Learned estimates of DFT results for real and hypothetical materials (not simulated directly)

ML-r2SCAN+rVV10 run on K2SrP4O12 (space group I-4), (110) surface, from the bulk band edges finished: ionization energy = 7.3 eV
ML-r2SCAN run on (101̄)-oriented La₂MoO₆ surface (space group P2/c), from the bulk band edges finished: ionization energy = 6.4 eV
ML-r2SCAN run on (311)-oriented Pd₂CuF₆ surface (space group Cmce), from the bulk band edges finished: ionization energy = 6.8 eV
ML-r2SCAN run on (101̄2)-oriented SrGeSeO₆ surface (space group P3̄1c), from the bulk band edges finished: ionization energy = 7.8 eV